{"formula": "Ba₂FP", "sg": "R-3m, #166", "xc": "ML-DD-r2SCANH with spin-orbit coupling", "DD-r²SCANH Eg(min. direct) − Eg(fundamental) [eV]": 0.02}